# Surrogate-model predictions (not calculations)

Crystal & Method & Remark & Conduction-band edge of β-AlIn0.5Ga0.5O3 above that of β-Al0.5Ga1.5O3 [eV] \\
\hline
junction between β-(AlxGa1−x)2O3 (x = 0.25) and β-AlInxGa1−xO3 (x = 0.5) on a (−201) β-Al1.25In0.25Ga0.5O3 substrate & an ML model of a dielectric-dependent hybrid+SOC & this method failed a lab check & -0.09 \\